Estimates, from a fitted model

Columns: ML-estimated forbidden gap [eV]; ML-estimated bulk modulus B [GPa]; ML-estimated Young's modulus [GPa]; ML-estimated volume per atom [Å³ per atom]; ML-estimated linear expansion coefficient [10⁻⁶/K]
LaN0.799C0.141, 0.73 100 131 19.3 9.4
CaLi0.8Ag0.2As, 1.5 48 87 21 17.4
Ba3Dy0.3Ho1.7P4S16, 3.3 34 43.7 25 13.8
NdKRb$_2$Br$_6$, 4.9 13 17.1 39 33.7
K$_2$Ti$_{0.95}$Ba$_{0.05}$Cu$_2$S$_4$, 2.1 36 52 22 21.3
Mg0.7Be0.3O [Fm-3m], 8.1 170 308 8.7 10.6
EuMg0.1Be1.9Sb2 [P-3m1], 0.57 50 80 23 12.0
In$_2$Se$_{0.4}$S$_{2.6}$, 2.0 53 58 24 11.9
H5SiCN2O3, 5.5 20 30.8 9.4 24.0
CuAl0.75Ga0.25Te2, 1.7 53 62 27 8.8
Er$_{0.01}$VBi$_{0.99}$O$_4$, 2.5 90 95 13.7 9.5
ZnSiSb$_2$, 1.2 59 83 27 6.6
Bi0.5Na0.5Ti0.32Ru0.68O3, 1.0 120 135 12.1 10.6
AsBaOY, 1.4 65 90 24 12.8
In$_{0.39}$Ga$_{0.61}$N, 2.1 160 214 12.9 4.4
Bi$_{1.83}$Mg$_{0.17}$Se$_3$, 0.56 43 49.3 28 14.9
SrPSF, 1.9 44 65 20 17.7
Al$_{0.33}$Ga$_{0.67}$N, 4.1 200 293 11.1 4.1
In$_5$Cd$_4$KSe$_{12}$, 1.7 29 34.7 29 10.8
BiNO$_4$, 3.6 51 51 13.3 22.2
Eu0.86Ca0.14O, 1.2 100 134 16.8 15.4
Bi$_{0.46}$Sb$_{1.54}$Se$_{2.8}$S$_{0.2}$, 1.0 34 38.2 27 17.5
Al$_{0.25}$Te$_{0.75}$Cu, 1.6 55 65 22 12.4
La$_{0.95}$Y$_{0.05}$LuO$_3$, 5.6 150 195 14.7 8.8